Crystal	Symmetry	Case	Theory	Surface energy [J m-2]
MgRhAg	P3m1	(10-11) surface	ML-r2SCAN	1.35
BaMnGa3	Pm-3m	(111) surface	ML-r2SCAN	0.90
Co3Bi3PtRh2	P-43m	(100) surface	ML-r2SCAN+rVV10	1.00
FeIn$_{2}$Sr(103)	Pnma, orthorhombic	-	ML-r2SCAN+rVV10	0.87
TaSr$_{3}$NaO$_{6}$(01$\bar{1}$2)	R$\bar{3}$c, rhombohedral	-	ML-r2SCAN	1.13
Mn6Hf2NdGe10	P6/mmm, #191	(10-10) slab	ML-PBEsol	1.62
Se$_{7}$O$_{6}$F$_{30}$(11$\bar{1}$)	P$\bar{1}$, triclinic	-	ML-r2SCAN+rVV10	0.11
CdCs$_{2}$S$_{2}$(120)	Ibam, orthorhombic	-	ML-r2SCAN	0.22